Predictions of a model fitted to DFT for possibly hypothetical materials (not calculations)

Formula, Symmetry, Case, Method, Lattice thermal conductivity κL [W/mK]
As4HfNi4Zr2, "I-42m, no. 121", calculated at 300 K, ML-r2SCAN, 7